K3ZnF6 (I4/m) was studied in ML-r²SCAN+U shifted to the HSE06 gap, where its direct absorption at 589 nm equals 2.4 per μm.

Within ML-r²SCAN shifted to the HSE06 gap, Ag3CeAc3O8 (R-3m) is found to have a direct absorption at 589 nm of 0.0 per μm.

C10H13ClN2O4S (C2/m) was studied in ML-r²SCAN+rVV10 shifted to the HSE06 gap, where its direct absorption at 589 nm equals 0.0 per μm.

cubic Rb2BeZnF6 (Fm-3m, no. 225) was studied in ML-r²SCAN shifted to the HSE06 gap, where its direct absorption at 589 nm equals 0.0 per μm.